Note: every value here is a machine-learned estimate of the named method's result; none was calculated or measured. Some random noise has been added.

What does ML-predicted r2SCAN give for the work of separation (relaxed separated slabs minus the joined interface, per unit area, with the impurity on its preferred side) of α-cristobalite-type SiO2(111) coated with W(110), with Cr at 0.40 monolayer coverage at the boundary (remark: not checked against measurements)? 1.3 J/m2.
According to ML-predicted r2SCAN, the separation energy per unit area (after relaxation, impurity kept on the side that minimizes the energy) for a layer of Pt(111) on a substrate of fluorite-type CeO2(111) with an amount of S equivalent to 1/4 ML sandwiched between them (remark: not checked against measurements) equals 0.05 J/m².
For a film of TiN(001) on WC-ended ζ-Fe2N-type W2C(110) with 0.17 ML of O at the interface (remark: this method has passed no lab check, and failed one on pairs that react), the ML-predicted r2SCAN+rVV10 relaxed work of separation (cost per unit area of detaching the film, with the impurity on the more favourable face) is 2.0 J/m².
The ML-predicted r2SCAN+rVV10 data give the relaxed work of separation for Ir(111) on Pt-ended PtCoO2(0001) (delafossite structure) with S at 12.5 atoms per nm² trapped beneath the film (remark: this method has passed no lab check, and failed one on pairs that react) as 2.1 J/m².
In this work, the relaxed work of separation for NiAl(110) in contact with Y-ended YB2(0001) (aluminium diboride structure) across an interface containing B at a coverage of 0.50 ML (remark: this method has passed no lab check, and failed one on pairs that react) at the ML-predicted r2SCAN+rVV10 level is 3.1 J/m².
The table lists the ML-predicted r2SCAN work of separation (relaxed separated slabs minus the joined interface, per unit area, with the impurity on its preferred side) for NiAl(110)/Sc-ended aluminium diboride-type ScB2(11-21) with Cl at an areal density of 10.7 nm^-2 between film and substrate (remark: not checked against measurements) as about 0.2 J/m².
ML-predicted r2SCAN | the Fe(110)/B-ended TiB2(0001) (aluminium diboride structure) junction incorporating 4.7 atoms/nm² of C (remark: not checked against measurements) | relaxed separation work | 4.4 J/m²
Result for Pd(001) on RuO2(100) (rutile structure) with Cl at a dose of 4.8e14 cm^-2 between them (remark: not checked against measurements), ML-predicted r2SCAN level, relaxed separation energy per unit area: 0.32 J/m2.
Based on ML-predicted r2SCAN, the separation energy per unit area (after relaxation, impurity kept on the side that minimizes the energy) for the Rh(001)/orthorhombic perovskite-type CaTiO3(100) boundary decorated with O at a coverage of 0.83 ML (remark: not checked against measurements) is estimated at about 0.20 J/m².
With ML-predicted r2SCAN+rVV10, the impurity-modified work of separation for a layer of Ir(001) on a substrate of bixbyite-type Y2O3(110) with S impurities at 2.5e14 cm⁻² sandwiched between them (remark: this method failed a lab check: a work of adhesion's change between two substrates) is 1.4 J/m2.
Based on ML-predicted r2SCAN, the relaxed separation work (lower of the values for leaving the impurity on the film or on the substrate) for Pd(111) bonded to CrB-type VB(111) with 2.9 atoms/nm² of Zr in between (remark: not checked against measurements) is estimated at 2.9 J/m2.
Based on ML-predicted r2SCAN+rVV10, the work of separation (relaxed separated slabs minus the joined interface, per unit area, with the impurity on its preferred side) for a film of CuAu(101) on SiC(10-10) (4H structure) with 6.5 atoms/nm² of Cr at the interface (remark: this method failed its lab check) is estimated at about 2.2 J/m².
Result for Ir(111) deposited over C at a dose of 5.0e14 cm^-2 on ruthenium diboride-type OsB2(210) (remark: this method has passed no lab check, and failed one on pairs that react), ML-predicted r2SCAN+rVV10 level, interfacial work of separation (both surfaces relaxed, impurity retained by the one that binds it more strongly): 3.1 J/m².
Using ML-predicted r2SCAN, we find that the relaxed separation energy per unit area for Ir(111) on wurtzite-type ZnO(10-10) with a sheet density of 5.0e14 Cl atoms per cm² where the two meet (remark: not checked against measurements) is about 0.05 J/m2.
